Mg2Er/Si(111) interface, with segregated Al | ML-r2SCAN with HSE06 band edges (remark: this method failed a lab check; 4f levels left out) | electron barrier 0.39 eV
AuCu3/BAs(110) interface | ML-r2SCAN with HSE06 band edges (remark: this method failed a lab check) | electron barrier 1.45 eV
Ti2N/InAlAs2(001) interface | ML-r2SCAN with HSE06 band edges (remark: this method failed a lab check) | electron barrier 0.54 eV
Nb5Si3 on AlP(001) | ML-r2SCAN with HSE06 band edges (remark: this method failed a lab check) | electron barrier 0.59 eV
NbZn3 on GaP(001) | ML-r2SCAN with HSE06 band edges (remark: this method failed a lab check) | electron barrier 1.13 eV
ErH2 on Ge(111) | ML-r2SCAN with HSE06 band edges (remark: this method failed a lab check; 4f levels left out) | electron barrier 0.39 eV
NiZn/Si(001) interface, with segregated Pt | ML-r2SCAN with HSE06 band edges (remark: this method failed a lab check) | electron barrier 0.59 eV
LaRu2 on β-Ga2O3(010) | ML-r2SCAN with HSE06 band edges (remark: this method failed a lab check) | electron barrier 0.22 eV
OsB2/Si(110) interface, with segregated P | ML-r2SCAN with HSE06 band edges (remark: this method failed a lab check) | electron barrier 0.35 eV
ScH2/ZnO(10-10) interface | ML-r2SCAN with HSE06 band edges (remark: this method failed a lab check) | electron barrier -0.20 eV
La3Sn7/GaN(0001) interface | ML-r2SCAN with HSE06 band edges (remark: this method failed a lab check) | electron barrier 0.90 eV
TiRe/ZnO(10-10) interface | ML-r2SCAN with HSE06 band edges (remark: this method failed a lab check) | electron barrier -0.22 eV
ScCu2Ga/ZnS(110) interface | ML-r2SCAN with HSE06 band edges (remark: this method failed a lab check) | electron barrier 1.02 eV
YIn3 on β-Ga2O3(-201) | ML-r2SCAN with HSE06 band edges (remark: this method failed a lab check) | electron barrier -0.17 eV
W2B/Si(001) interface | ML-r2SCAN with HSE06 band edges (remark: this method failed a lab check) | electron barrier 0.49 eV
Lu5Si3/GaSb(001) interface | ML-r2SCAN with HSE06 band edges (remark: this method failed a lab check) | electron barrier 0.20 eV